Crystal	Symmetry	System	Method	Remark	Result
amorphous P45In40B15 oxide	-	-	ML-DFT-r2SCAN	a learned potential made the glass	static dielectric constant 8.2
Fe1 Ir6 Mo1	P4/mmm, no. 123	-	ML-r2SCAN, quasi-harmonic to first order	-	mean linear thermal expansion at 300 K by r2SCAN 6.9 10⁻⁶/K
crystalline TiW on amorphous Al2O3 with 4.5 O/nm² between them	-	-	ML-DFT-r2SCAN	a learned potential made the glass	unrelaxed work of separation 2.64 J/m²
O7 Pd2 Y2	Fd-3m, no. 227	-	ML-DFT-r2SCAN	-	mean electron mass 1.12 electron masses
C16H26Cl4N2O8Mn	P-1, no. 2	-	ML-r2SCAN+rVV10	-	mean electron mass 8.2 electron masses
In0.75Ga0.25As/In0.9375Ga0.0625P on Hg0.5Cd0.5S(001)	-	-	ML-HSE06 + spin-orbit coupling	this method failed a lab check	hole barrier from the first layer into the second 0.47 eV
Ba3 N8 O4 Sr1 U4	P-1, no. 2	-	ML-DFT-r2SCAN	-	electronic permittivity 6.80
Sn	I4_1/amd, no. 141	single antimony impurity atom	ML-DFT-r2SCAN	-	heat of solution from its element 0.15 eV
magnesium silicon tantalum lanthanum oxide glass (Mg0.39Si0.26Ta0.19La0.16O1.625)	-	-	an ML model of a learned potential	-	density 4.80 g/cm³
P4/mmm MnIr(110) on I4/mmm Ba2HfS4(110)	-	-	ML-r2SCAN+rVV10 with HSE06 band edges	this method failed a lab check	electron barrier -0.33 eV
Bi2 O7 Si2	P2_1/c, no. 14	-	ML-DFT-HSE06	-	estimated band gap 4.38 eV
Hg2 Sr3 Tl1	Cmmm, no. 65	Sr–Hg antisite pair, charge: 0	ML-DFT-r2SCAN	-	energy to exchange two nearby atoms 1.36 eV
Cu1 F4 Mg1	I4_1md, no. 109	-	ML-r2SCAN+U	-	hole mass 11.9 m_e
N2 Sc1 Ti1 (111) surface	P4/mmm, no. 123	-	ML-RPBE	-	adsorption energy of CO by RPBE -0.49 eV
Fe2 Mg7 O9 (023) surface	P-1, no. 2	from the bulk band edges	ML-DFT-r2SCAN	-	ionization potential 3.34 eV
Ag4 Mg5 U6	Immm, no. 71	-	ML-DFT-r2SCAN	-	plasma frequency 1.94 eV
LiAsSeTe	Pm	-	ML-DFT-HSE06	-	estimated band gap 0.63 eV
MoO2Cl2 homobilayer	-	-	ML-r2SCAN+rVV10	this method failed a lab check	work of separation 0.199 J/m²
amorphous Ir53La34Ge13 oxide	-	-	ML-r2SCAN+rVV10	a learned potential made the glass	Young's modulus 75 GPa
Pa1 Sc1 Tc2	Fm-3m, no. 225	-	ML-DFT-r2SCAN	-	plasma energy in r2SCAN 5.56 eV
Ag3 Sn1 Y4 (103) surface	I4/mmm, no. 139	-	ML-DFT-r2SCAN	-	work function 3.33 eV
Na3LuAt6	C2/m	-	ML-DFT-HSE06	-	estimated band gap 3.64 eV
C12 Ge2 Sr3 (0001) surface	P-3m1, no. 164	-	ML-r2SCAN+D4	-	work function 3.19 eV
Mn12 Rh1	Cmme, no. 67	-	ML-DFT-r2SCAN	-	energy of formation -0.06 eV per atom
strontium(111) on Ca-terminated calcium stannate (010)	-	-	ML-r2SCAN+rVV10 with HSE06 band edges	-	electron barrier -0.05 eV
CoAl(110) on Sc2Si2O7(111) (thortveitite structure)	-	-	ML-r2SCAN+rVV10	this method failed a lab check	work of separation 1.00 J/m²
Pb0.5Ba0.5HfO3/PbTi0.25Hf0.75O3 heterojunction, pseudomorphic on PbHf0.75Ti0.25O3(001)	-	-	an ML model of a dielectric-dependent hybrid + spin-orbit coupling	this method failed a lab check	electron barrier from the first layer into the second -0.62 eV
Ag2 Zn1 (10-10) surface	P-62m, no. 189	-	ML-DFT-r2SCAN	-	work function 4.32 eV
Ca2 O5 Sb2	Pnma, no. 62	neutral V_O, oxygen-rich environment	ML-r2SCAN+rVV10	-	defect formation energy 3.69 eV
I4/mmm BaO2(001) on F-43m AlAs(110)	-	-	ML-r2SCAN+rVV10	this method failed a lab check	work of separation 0.72 J/m²
V3B2/AlGaAs2(110) metal-semiconductor junction	-	-	ML-DFT-r2SCAN	-	interface energy 1.60 J/m²
Ga2 Hg1 S4	P-42c, no. 112	-	ML-r2SCAN+rVV10	-	estimated band gap 1.89 eV